compound; space group; method; incompressibility [GPa]
Y3Sc8Co4Se15; P-3; ML-r2SCAN+rVV10; 76